Machine-learning estimates for possibly hypothetical materials (not first-principles results).

When trigonal Ca6N3HCl2 (P-3m1, #164) is calculated with ML-r2SCAN, the me* is 1.01 m₀.

We ran ML-r2SCAN+rVV10 on triclinic YHgCa2F9 (P-1, #2) and found that its me* is 0.93 m₀.

We ran ML-r2SCAN+U on triclinic SnZnAc2O6 (P-1, #2) and found that its me* is 0.36 m₀.

We ran ML-r2SCAN+rVV10 on orthorhombic ordered K0.75Rb0.25Br (Cmmm, #65) and found that its me* is 0.38 m₀.

When monoclinic NpCa5N5 (C2/m, #12) is calculated with ML-r2SCAN, the me* is 2.25 m₀.

When monoclinic CrS2F2 (P21/c, #14) is calculated with ML-r2SCAN+rVV10, the me* is 3.6 m₀.

When cubic La3Sb5Se12 (I-43m, #217) is calculated with ML-r2SCAN, the me* is 1.01 m₀.

We ran ML-r2SCAN on NaHgVO4 (C2) and found that its me* is 1.67 m₀.

We ran ML-r2SCAN on orthorhombic MgSrSeSO8 (Pbcn, #60) and found that its me* is 0.67 m₀.

We ran ML-r2SCAN on BiGaO3 (C2/c) and found that its me* is 0.54 m₀.

When monoclinic Mo3V3UAs3O24 (C2, #5) is calculated with ML-r2SCAN+U, the me* is 16.4 m₀.

We ran ML-HSE06 with spin-orbit coupling where it matters, over all directions on tetragonal CuAc2O4 (P4/nmm, #129) and found that its me* is 0.91 m₀.

We ran ML-r2SCAN+U on Ba2Ca4Y3V3O18 (R3m) and found that its me* is 7.2 m₀.

When FrBiZnS3 (Pnma) is calculated with ML-r2SCAN+rVV10, the me* is 0.51 m₀.

We ran ML-r2SCAN+U+rVV10 on rhombohedral Fe2GaBr6Cl3 (R-3, #148) and found that its me* is 13.9 m₀.

We ran ML-r2SCAN+rVV10 on monoclinic ZnMg3Fr9H17 (P21, #4) and found that its me* is 0.61 m₀.

We ran ML-r2SCAN+rVV10 on BeS (P-3m1) and found that its me* is 0.48 m₀.

When monoclinic C10H11BrClNO3 (P21, #4) is calculated with ML-r2SCAN+rVV10, the me* is 7.5 m₀.

We ran ML-r2SCAN, over all directions on monoclinic K6Te3PdS (P21/m, #11) and found that its me* is 1.58 m₀.

When orthorhombic C6H4KN3O3Se (P212121, #19) is calculated with ML-r2SCAN+rVV10, the me* is 8.5 m₀.

We ran ML-r2SCAN on trigonal W2SiO6 (P-3m1, #164) and found that its me* is 2.18 m₀.

We ran ML-r2SCAN on triclinic MgSiTe2O8 (P-1, #2) and found that its me* is 1.02 m₀.

When monoclinic MnTl2Cl5 (Cm, #8) is calculated with ML-r2SCAN+U+rVV10, the me* is 2.73 m₀.

When Sn6B2S6O9 (P3c1) is calculated with ML-r2SCAN+rVV10, the me* is 0.42 m₀.